Estimated by a model fitted to DFT

ML-r2SCAN+rVV10 predicts that CaAg(010) on top of PtTe2(0001) has a W_sep of 1.23 J/m².